| compound | symmetry | system | method | remark | result |
|---|---|---|---|---|---|
| Ca₄GeN₄ | P2₁/c | O interstitial | an ML model of the study of a defect (r2SCAN, against HSE06's band edges) | further charges may be stable | defect's formation energy in mid-gap, under the growth that favours it 2.48 eV |
| Li₂Ag₄Te₃ | P3m1 | Li vacancy, in the growth environment that most promotes this defect | ML-r2SCAN+rVV10 with HSE06 band edges | further charges may be stable | formation energy with Fermi level in mid gap -0.32 eV |
| MgZnGe2As4 | I-4 | Ge vacancy, in the growth that favours it most | ML-r2SCAN+rVV10 with HSE06 band edges | further charges may be stable | formation energy with Fermi level in mid gap 1.75 eV |
| Ga₄SiO₈ | C2/m | F on the O site, in the growth environment that most promotes this defect | ML-r2SCAN with HSE06 band edges | further charges may be stable | formation energy with Fermi level in mid gap -0.29 eV |
| SrSeO₃ | P2₁/m | Li on the Sr site, in the growth environment that most promotes this defect | ML-r2SCAN with HSE06 band edges | further charges may be stable | formation energy with Fermi level in mid gap 0.43 eV |
| Li₃NbS₄ | I-43m | Li vacancy, in the growth environment that most promotes this defect | ML-r2SCAN with HSE06 band edges | further charges may be stable | formation energy with Fermi level in mid gap 0.58 eV |
| Ga₂SbSe₄ | P4/nnc | F on the Se site, in the growth environment that most promotes this defect | ML-r2SCAN+rVV10 with HSE06 band edges | further charges may be stable | formation energy with Fermi level in mid gap 1.28 eV |
| luzonite-type In₀.₂₅Ga₀.₇₅As | - | As self-interstitial, in the growth environment that most promotes this defect | ML-r2SCAN+rVV10 with HSE06 band edges | further charges may be stable | formation energy with Fermi level in mid gap 3.07 eV |
| AuGeAs | C2 | B on the As site, in the growth environment that most promotes this defect | ML-r2SCAN with HSE06 band edges | further charges may be stable | formation energy with Fermi level in mid gap 2.47 eV |
| Mg₂SiO₄ | Imma | Co on the Mg site, in the growth environment that most promotes this defect | ML-r2SCAN with HSE06 band edges | further charges may be stable | formation energy with Fermi level in mid gap 0.45 eV |
| Na₆U₃Tl₃Se₄S₈ | Cm | U vacancy, in the growth environment that most promotes this defect | ML-r2SCAN+rVV10 with HSE06 band edges | further charges may be stable | formation energy with Fermi level in mid gap 2.07 eV |
| SrCa4Se5 | C2/m | Se vacancy, in the growth that favours it most | ML-r2SCAN+rVV10 with HSE06 band edges | further charges may be stable | formation energy with Fermi level in mid gap -0.41 eV |